HfAlC (C2/m) was studied in ML-r2SCAN+rVV10, where its plasma frequency equals 4.1 eV.
Hf3Sc5Mn2Al20Pd10 (P4/mmm) was studied in ML-r²SCAN, where its formation energy equals -0.7 eV/atom.
glassy B2O3-doped HfO2 (3.1 mol% B2O3) was studied in ML-r2SCAN+rVV10 (remark: a learned potential made the glass), where its Young's modulus equals 148 GPa.
VFeIn8 (C2/m) was studied in ML-r²SCAN, where its predicted band gap equals 0.0 eV.